- amorphous Zr–Al–Si–O (14.9 at.% Zr, 12.4 at.% Al, 8.1 at.% Si and 64.6 at.% O): ML-r²SCAN+rVV10 (remark: a learned potential made the glass) material density 4.00 g/cm3
- amorphous Si–W–B–Ta–O–N (24.6 at.% Si, 5.7 at.% W, 1.7 at.% B, 1.3 at.% Ta, 56 at.% O and 10.7 at.% N): ML-r²SCAN+rVV10 (remark: a learned potential made the glass) material density 3.53 g/cm3
- amorphous Al39Hf33Si28 oxide: ML-r²SCAN+rVV10 (remark: a learned potential made the glass) material density 5.16 g/cm3
- amorphous Hf–Ti–Ga–O (23.4 at.% Hf, 7.1 at.% Ti, 3.4 at.% Ga and 66.1 at.% O): ML-r²SCAN+rVV10 (remark: a learned potential made the glass) material density 8.07 g/cm3
- amorphous Zr–B–O–N (31 at.% Zr, 4.2 at.% B, 57.6 at.% O and 7.1 at.% N): ML-r²SCAN+rVV10 (remark: a learned potential made the glass) material density 5.25 g/cm3
- amorphous Al66Si18K16 oxide: ML-r²SCAN+rVV10 (remark: a learned potential made the glass) material density 2.64 g/cm3
- amorphous Hf47Ti37Y16 oxide: ML-r²SCAN+rVV10 (remark: a learned potential made the glass) material density 6.89 g/cm3
- amorphous Al–Mg–Sc–O–N (34.7 at.% Al, 5.9 at.% Mg, 5 at.% Sc, 32.1 at.% O and 22.3 at.% N): ML-r²SCAN+rVV10 (remark: a learned potential made the glass) material density 3.11 g/cm3